Approximate values from a learned model (not calculations)

Calculations on the germanium–scandium anti-site defect pair in Ge3PoS2Sc6 in C2/m, No. 12 (charge: 0) with ML-DFT (r2SCAN) yield a formation energy of a pair of neighbouring anti-site defects of 5.85 eV. Calculations on the boron–tantalum anti-site defect pair in B2MnTa2 in Immm, No. 71 (charge: 0) with ML-DFT (r2SCAN) yield a formation energy of a pair of neighbouring anti-site defects of 7.91 eV. With ML-DFT (r2SCAN), we obtain for the nitrogen–dysprosium anti-site defect pair in DyN11Ta6Zr3 in Cmme, No. 67 (charge: 0) a formation energy of a pair of neighbouring anti-site defects of 9.45 eV. With ML-DFT (r2SCAN), we obtain for the nickel–palladium anti-site defect pair in Ni3PdSi4 in P2_1/m, No. 11 (charge: 0) a formation energy of a pair of neighbouring anti-site defects of 0.02 eV.